Estimated by a model fitted to DFT

compound, case, theory, binding energy (positive if they attract) (Li_Mg(-1) + Y_Mg(+1) → Li_Mg–Y_Mg(0)) [eV]
rock-salt MgO, Li on Mg's site next to Y on Mg's site, ML-HSE06, 0.56